Estimated by a model fitted to DFT

F-43m CdS(100) on P21/c As2Se3(010) by estimated r²SCAN+rVV10 -> work of interfacial separation 0.38 J/m2
tetragonal Pt$_3$Ge(112) on CrB-type TaB(001) by estimated r²SCAN+rVV10 -> work of interfacial separation 4.89 J/m2